Estimates from a network trained on simulations for real and hypothetical materials:

| Formula | Space group | System | Method | Remark | Result |
|---|---|---|---|---|---|
| ZnNiO2 | C2/m | (100) surface | ML-r²SCAN+U+rVV10 | - | VBM depth below vacuum 5.42 eV |
| amorphous B50Ti20Ni30 | - | - | ML-r²SCAN | a learned potential made the glass | formation energy -0.37 eV atom⁻¹ |
| rhombohedral MgNi2O | No. 166 | - | ML-r²SCAN | - | ω_p 3.36 eV |
| HfMo2(100) deposited on ZrMo2O8(11-1) | - | - | ML-r²SCAN+rVV10 | this method failed a lab check | work of separation W_sep 3.83 J m-2 |
| Cu(110) on a LaP(100) substrate | - | - | ML-r²SCAN+rVV10 with HSE06 band edges | this method failed a lab check | electron barrier height -0.45 eV |
| glassy Ga0.09Ge0.18Si0.09S0.64 | - | - | ML-r²SCAN+D3 | a learned potential made the glass | formation energy -0.43 eV atom⁻¹ |
| monoclinic Zn2Fe7HgF24 | No. 12 | - | ML-HSE | - | estimated band gap E_g 0.74 eV |
| Ni3Sn4(20-1) deposited on Ra(110) | - | - | ML-r²SCAN+rVV10 | this method failed a lab check | work of separation W_sep 1.52 J m-2 |